Q: What does ML-r2SCAN with HSE06 band edges give for Pt2Sn3 on 4H-SiC(000-1) (remark: this method failed a lab check)?
A: The n-SBH is 1.2 eV.

Q: What does ML-r2SCAN with HSE06's shift give for amorphous La56Mo29Al15 oxide (remark: a learned potential made the glass; this method failed a lab check)?
A: The estimated Tauc gap is 4.2 eV.

Q: What does ML-r2SCAN+rVV10 give for BL HfNI (remark: this method failed a lab check)?
A: The ideal work of separation is 0.28 J m-2.

Q: What does ML-r2SCAN give for the interchange of one C atom and one Ga atom in tetragonal LaY2GaC (space group P4/mmm, no. 123) (charge: 0)?
A: The swap energy ΔE_swap for two nearby atoms is 3.4 eV.

Task: estimate the ML-r2SCAN result for amorphous SiO2/HfO2 with a dipole layer of Th oxide (10.9×10¹⁴ cations/cm²) (remark: a learned potential made the glass; this method failed a lab check; the HfO2 is largely crystalline).
Answer: ΔV_th -0.41 V

Q: What does ML-HSE06 give for orthorhombic MgNi3Al6 (space group Cmmm, no. 65)?
A: The estimated bandgap energy is 0.0 eV.

Task: estimate the ML-r2SCAN result for triclinic Na2Li2BeZnH8 (space group P1, no. 1).
Answer: estimated bandgap energy 4.4 eV

Task: estimate the ML-r2SCAN with HSE06 band edges result for Co on ZnO(10-10) (remark: this method failed a lab check).
Answer: n-SBH 0.2 eV

Q: What does ML-r2SCAN with HSE06 band edges give for a vacancy on the bismuth sublattice (V_Bi) in triclinic BiInTa2O8 (space group P-1, no. 2) (growth conditions giving the lowest defect formation energy) (remark: further charges may be stable)?
A: The ΔH_f (E_F = E_VBM + E_g/2) is 1.1 eV.

Task: estimate the ML-r2SCAN result for Zr4SeS7 (space group P3m1).
Answer: E_f -1.7 eV atom⁻¹

Task: estimate the ML-r2SCAN result for tetragonal PrRu2B2 (space group I4/mmm, no. 139).
Answer: resistivity ρ at 300 K 26 uOhm cm

Task: estimate the ML-r2SCAN+rVV10 result for a film of Mo2N (001) on KZnF3 (100) (remark: this method failed a lab check).
Answer: work of separation W_sep 1.7 J m-2

Task: estimate the ML-r2SCAN result for 62.7SiO2–29.2MgO–8.1Sc2O3 glass (mol%) (remark: a learned potential made the glass).
Answer: formation energy -3.0 eV atom⁻¹

Task: estimate the ML-r2SCAN result for tetragonal SrLa2Ni3 (space group P4/mmm, no. 123).
Answer: estimated bandgap energy 0.0 eV

Q: What does ML-r2SCAN+U, with HSE06's ε∞ give for trigonal PbZnMnF6 (space group P-31c, no. 163)?
A: The static dielectric constant is 15.

Task: estimate the ML-r2SCAN+rVV10 result for monoclinic Bi3ScO6 (space group P2_1/m, no. 11) (for T = 300 K).
Answer: κ_lat without phonon-isotope scattering 1.7 W/(m K)

Task: estimate the ML-r2SCAN result for cubic ScIr2Ag (space group Fm-3m, no. 225).
Answer: estimated bandgap energy 0.0 eV

Q: What does ML-r2SCAN+rVV10 with HSE06 band edges give for iodine incorporated on the selenium sublattice (I_Se) in monoclinic Tl2HfSe3 (space group P2_1/m, no. 11) (growth conditions giving the lowest defect formation energy) (remark: further charges may be stable)?
A: The ΔH_f (E_F = E_VBM + E_g/2) is 0.9 eV.

Q: What does ML-r2SCAN with hybrid band edges give for 4H-SiC covered by a-Be0.7Si0.3O1.3 (remark: a learned potential made the glass; this method failed a lab check)?
A: The electron injection barrier is 2.3 eV.

Task: estimate the ML-HSE06+SOC result for the Ga0.375In0.625As/Ga0.4375Al0.5625As heterojunction on a (001) AlP substrate (remark: this method failed a lab check).
Answer: conduction-band edge of the second layer above that of the first layer 0.5 eV

Q: What does ML-r2SCAN give for monoclinic Ba3InAl2O8 (space group C2/m, no. 12)?
A: The ε_elec from r2SCAN is 3.9.

Task: estimate the ML-r2SCAN result for an Au3Zn/Si (100) Schottky junction.
Answer: interfacial energy γ 0.6 J m-2

Task: estimate the ML-r2SCAN result for Hf3Sb on a-SiO2 (remark: a learned potential made the glass).
Answer: work per unit area to separate the interface without relaxation 1.2 J m-2

Q: What does ML-r2SCAN, quasi-harmonic to first order give for tetragonal Cd4Hg2GePt10 (space group I-4m2, no. 119)?
A: The r2SCAN-calculated average linear thermal expansivity at T = 300 K is 12 ppm/K.

Q: What does an ML model of a dielectric-dependent hybrid+SOC give for the β-Ga1.5Al0.5O3/β-Ga0.75Al1.25O3 heterojunction on a (001) β-Al1.25In0.5Ga0.25O3 substrate (remark: this method failed a lab check)?
A: The conduction-band edge of the second layer above that of the first layer is 0.7 eV.

Q: What does ML-r2SCAN+rVV10 with HSE06 band edges give for monolayer HfSe2 in contact with PdTe2 (remark: this method failed a lab check)?
A: The n-SBH is 0.3 eV.

Q: What does ML-r2SCAN give for monoclinic CaBiSiO4Cl (space group P2/c, no. 13)?
A: The average linear thermal expansion coefficient at 300 K is 12 ppm/K.

Q: What does ML-r2SCAN give for tetragonal DyCoGa5 (space group P4/mmm, no. 123)?
A: The unscreened plasma frequency ω_p from the r²SCAN functional is 4.9 eV.

Task: estimate the ML-r2SCAN result for orthorhombic SrMgBr4 (space group Pccm, no. 49) (temperature: 300).
Answer: isotopically pure average lattice thermal conductivity at 300 K (r2SCAN, BTE) 0.7 W/(m K)

Task: estimate the ML-r2SCAN result for rhombohedral Bi2Sb (space group R-3m, no. 166).
Answer: G-modulus 15 GPa

Q: What does ML-r2SCAN give for a-SiO2/(Ta,Yb)O_x/a-HfO2 (Ta:Yb = 75:25 in the interlayer) (remark: a learned potential made the glass; this method failed a lab check; the HfO2 is largely crystalline)?
A: The ΔV_th is -0.12 V.

Task: estimate the ML-r2SCAN result for orthorhombic Re20Zn3Al7 (space group Cmmm, no. 65).
Answer: resistivity ρ at 300 K 53 uOhm cm